ML estimates for possibly hypothetical materials (not simulated directly)

1. a-MgO–HfO2–PbO (47 mol% MgO, 44 mol% HfO2, 9 mol% PbO): ML-DFT-r2SCAN (remark: a learned potential made the glass) DC dielectric constant 17
2. a-CaO–TiO2–ZnO (46 mol% CaO, 40 mol% TiO2, 14 mol% ZnO): ML-DFT-r2SCAN (remark: a learned potential made the glass) DC dielectric constant 17
3. a-S52Te38Ge10: ML-DFT-r2SCAN (remark: a learned potential made the glass) DC dielectric constant 16
4. a-La2O3-Y2O3 (molar ratio 64:36): ML-DFT-r2SCAN (remark: a learned potential made the glass) DC dielectric constant 23
5. amorphous Hf72Mo17Si11 oxynitride with 50% N: ML-DFT-r2SCAN (remark: a learned potential made the glass) DC dielectric constant 23
6. a-As58Se42: ML-DFT-r2SCAN (remark: a learned potential made the glass) DC dielectric constant 12
7. amorphous Se71Ta29 oxide: ML-DFT-r2SCAN (remark: a learned potential made the glass) DC dielectric constant 14
8. amorphous Si64B26Zr10 oxide: ML-DFT-r2SCAN (remark: a learned potential made the glass) DC dielectric constant 4.5
9. amorphous Hf37Sr33Al30 oxide: ML-DFT-r2SCAN (remark: a learned potential made the glass) DC dielectric constant 13
10. amorphous In41Ga36Si23 oxide: ML-DFT-r2SCAN (remark: a learned potential made the glass) DC dielectric constant 11
11. amorphous Sn70Mg22Zr8 oxide: ML-DFT-r2SCAN (remark: a learned potential made the glass) DC dielectric constant 15
12. amorphous Co65La35 oxynitride with 26% N: ML-DFT-r2SCAN (remark: a learned potential made the glass) DC dielectric constant 20
13. a-Ba0.64Si0.28B0.08O0.24N0.72: ML-DFT-r2SCAN (remark: a learned potential made the glass) DC dielectric constant 16
14. a-Y2O3–Lu2O3–Nb2O5 (73 mol% Y2O3, 16 mol% Lu2O3, 11 mol% Nb2O5): ML-DFT-r2SCAN (remark: a learned potential made the glass) DC dielectric constant 19
15. amorphous Ta59Cu24Ca17 oxide: ML-DFT-r2SCAN (remark: a learned potential made the glass) DC dielectric constant 18
16. a-Se49Ga27Te24: ML-DFT-r2SCAN (remark: a learned potential made the glass) DC dielectric constant 17